1. CaNd2ZrN4 (space group Fmm2, #42): ML-r2SCANh static permittivity 35.7
2. Rb2HfTeO6 (space group Fm-3m, #225): ML-r2SCAN and r2SCAN+rVV10 static permittivity 15.9
3. C8F8 (space group I41/a, #88): ML-r2SCAN and r2SCAN+rVV10 static permittivity 3.62
4. Sn2GeS4 (space group Pmm2, #25): ML-r2SCAN+rVV10 and PBEsol static permittivity 29.9
5. Cd3ZnS4 (space group P-43m, #215): ML-DFT (r2SCAN) static permittivity 9.0
6. NaTlRe2O8 (space group P-1, #2): ML-DFT (r2SCAN) static permittivity 8.6
7. CaPo (space group P63/mmc, #194): ML-DFT (r2SCAN) static permittivity 12.6
8. Pb2(SeO4)F2 (space group C2/c, #15): ML-DFT (r2SCAN) static permittivity 29.9
9. CuP2F12 (space group P-1, #2): ML-r2SCAN+U+rVV10 and HSE06 static permittivity 4.05
10. LaGaTeO6 (space group P-31c): ML-DFT (r2SCAN) static permittivity 14.2
11. Li3AlTe3 (space group Cmc21, #36): ML-r2SCAN and r2SCAN+rVV10 static permittivity 7.9
12. Ra2YVO6 (space group C2/m, #12): ML-r2SCAN+U and HSE06 static permittivity 54.8